compound	symmetry	method	incompressibility [GPa]
Al3CoO6	R3	ML-r2SCAN	266